Machine-learning estimates, not calculations

compound & functional & remark & W$_{sep}$ [J/m²] \\
\hline
tetragonal Zr$_2$Ni(101)/monoclinic BaBiO$_3$(111) & ML-predicted r2SCAN+rVV10 & this method failed a lab check: work of separation & 4.19 \\
BaSnF₆ (011̄2) deposited on Sr₄P₂O (001) & ML-predicted r2SCAN+rVV10 & - & 0.78 \\
hexagonal LaZn$_5$(11$\bar{2}$1)/hexagonal Be(0001) & ML-predicted r2SCAN+rVV10 & - & 2.33 \\
cubic Pt(110)/cubic YNi$_2$(110) & ML-predicted r2SCAN+rVV10 & - & 5.03 \\
orthorhombic NdScO$_3$(001)/cubic MgAl$_2$O$_4$(110) & ML-predicted r2SCAN+rVV10 & - & 2.8 \\
orthorhombic NiGe(001)/orthorhombic CdUO$_4$(010) & ML-predicted r2SCAN+rVV10 & this method failed a lab check: work of separation & 0.88 \\
cubic PtIn$_2$(111)/hexagonal Li$_3$As(10$\bar{1}$0) & ML-predicted r2SCAN+rVV10 & this method failed a lab check: work of separation & 1.14 \\
tetragonal Ba$_2$Nb$_5$O$_9$(001)/hexagonal InN(11$\bar{2}$0) & ML-predicted r2SCAN+rVV10 & this method failed a lab check: work of separation & 2.02 \\
tetragonal MoO$_2$(001)/hexagonal Ti$_2$GaN(0001) & ML-predicted r2SCAN+rVV10 & - & 4.36 \\
orthorhombic CsS(011)/rhombohedral Al$_6$Ge$_5$(10$\bar{1}$1) & ML-predicted r2SCAN+rVV10 & - & 0.52 \\
orthorhombic Ba$_3$P$_4$(010)/orthorhombic LaAsTe(001) & ML-predicted r2SCAN+rVV10 & - & 0.88 \\
cubic NiSi$_2$(111)/hexagonal Hf$_5$Ge$_3$(0001) & ML-predicted r2SCAN+rVV10 & - & 3.1 \\